Estimates, from a fitted model

At room temperature the ML-estimated band-gap energy of Zn5Co3Te5Cl2O18 is approximately 3.04 eV.
The accepted ML-estimated energy gap of K0.94Cs0.06AlSnSe4 is 1.9 electron volts.
Working with monoclinic Cu2Si0.63Sn0.37S3 (Cc, #9)? Remember its ML-estimated energy gap is 1.9 electronvolts.
fwiw the ML-estimated forbidden gap of Hf0.04Sn0.96SiO4 is 6.18 electron volts